## RbK2YF6 in P2_1/c, monoclinic
ML-DFT-r2SCAN results
hole effective mass: 25.9 m0

## amorphous HfO2 with a CaIn overlayer, with 4.5 O/nm² at the interface
ML-DFT-r2SCAN results
remark: a learned potential made the glass
ideal work of separation with unrelaxed surfaces: 3.18 J m⁻²

## Ta2AlC on GaN(10-10)
ML-r2SCAN with HSE06 band edges results
remark: this method failed a lab check
n-type Schottky barrier: 0.70 eV

## CaSe (100) grown on Ba3V2O8 (01-12)
ML-r2SCAN+rVV10 results
remark: this method failed a lab check
work of separation W_sep: 0.64 J m⁻²